Properties predicted by machine learning for real and hypothetical materials

Calculations on monolayer SnS/Ta(100) with ML-r2SCAN+rVV10 with HSE06 band edges (remark: this method failed a lab check) yield an electron barrier of 0.88 eV.
With ML-r2SCAN+rVV10 with HSE06 band edges, we obtain for monolayer ZrS3/Au(110) (remark: this method failed a lab check) an electron barrier of 0.11 eV.
Calculations on monolayer Bi2Te3/Bi(0001) with ML-r2SCAN+rVV10 with HSE06 band edges (remark: this method failed a lab check) yield an electron barrier of -0.73 eV.
Calculations on monolayer ZrS2/Td-WTe2 with ML-r2SCAN+rVV10 with HSE06 band edges (remark: this method failed a lab check) yield an electron barrier of 0.26 eV.
Calculations on monolayer ZrSe2/Ir(110) with ML-r2SCAN+rVV10 with HSE06 band edges (remark: this method failed a lab check) yield an electron barrier of 0.48 eV.
With ML-r2SCAN+rVV10 with HSE06 band edges, we obtain for monolayer PtS2/VN(100) (remark: this method failed a lab check) an electron barrier of 0.65 eV.
Calculations on monolayer Bi2Te3 on Pt(100) with ML-r2SCAN+rVV10 with HSE06 band edges (remark: this method failed a lab check) yield an electron barrier of -0.44 eV.
Calculations on monolayer HfS2/CoSi2(111) with ML-r2SCAN+rVV10 with HSE06 band edges (remark: this method failed a lab check) yield an electron barrier of 0.37 eV.
Calculations on monolayer WSi2N4/ZrN(100) with ML-r2SCAN+rVV10 with HSE06 band edges (remark: this method failed a lab check) yield an electron barrier of -0.05 eV.
Calculations on monolayer ZrNCl/Cr(110) with ML-r2SCAN+rVV10 with HSE06 band edges (remark: this method failed a lab check) yield an electron barrier of -0.08 eV.
Calculations on monolayer GeS/Ta(111) with ML-r2SCAN+rVV10 with HSE06 band edges (remark: this method failed a lab check) yield an electron barrier of 1.27 eV.
With ML-r2SCAN+rVV10 with HSE06 band edges, we obtain for monolayer PtSe2/RhTe2 (remark: this method failed a lab check) an electron barrier of 0.83 eV.